Estimates from a network trained on simulations for materials that may not exist (not first-principles results).

With ML-r2SCAN with HSE06 band edges, we obtain for the Mg_In defect in ordered CuIn0.5Al0.5S2 (I-42m) (remark: further charges may be stable) a transition level above valence band (0/-1) of 0.1 eV. With ML-HSE06 hybrid DFT, we obtain for the P_Cr defect in Cu2MgCr4S8 (R-3m) (remark: further charges may be stable) a transition level above valence band (0/-1) of 1.5 eV. Calculations on CaAgO2 (I-4m2) with ML-DFT (PBEsol) yield a resistivity at 300 K of 24 μΩ cm. With ML-r2SCAN meta-GGA, we obtain for Ba3In2Ga4Se12 (I-42m) an energy of formation of -1.2 eV per atom. Calculations on amorphous Si82B18 oxynitride with 7% N with ML-r2SCAN with HSE06's shift (remark: a learned potential made the glass; this method failed a lab check) yield a predicted Tauc gap of 6.9 eV. With ML-RPBE, we obtain for the (1-10) facet of Ni4GaGeAs2 (P1) an adsorption energy of CO by RPBE of -1.1 eV. Calculations on CdSe(10-10) contacted by Lu3Si5 with ML-r2SCAN meta-GGA yield an interface energy of -0.6 J/m². With ML-DFT (PBEsol), we obtain for the (10-10) surface of Cu6Ga2Al (P-62m) a surface energy of 1.4 J/m². With ML-r2SCAN with HSE06 band edges, we obtain for Ba on O's site in La3AlO6 (Cmc21) (in the growth that favours it most) (remark: further charges may be stable) a formation energy with Fermi level in mid gap of 2.1 eV. With ML-r2SCAN meta-GGA, we obtain for Cu5Ge (Cmmm) a shear modulus of 46 GPa. Calculations on amorphous Mg0.6La0.4O1.2 on GaN with ML-r2SCAN with hybrid band edges (remark: a learned potential made the glass; this method failed a lab check) yield an electron barrier of 1.4 eV. Calculations on V5Ni5Te2 (C2/m) with ML-r2SCAN meta-GGA yield a predicted band gap of 0.0 eV. With ML-r2SCAN meta-GGA, we obtain for HfTiSnO6 (R-3c) (remark: without LO-TO splitting) a top optical phonon of 765 cm⁻¹. With ML-r2SCAN meta-GGA, we obtain for PdYIrH6 (F-43m) a hole mass of 0.8 m_e. With ML-r2SCAN with HSE06 band edges, we obtain for ScGe on c-BN(001) (remark: this method failed a lab check) an electron barrier of 3.4 eV. Calculations on FeRh4Al (P4/nmm) with ML-r2SCAN meta-GGA yield a shear modulus of 107 GPa.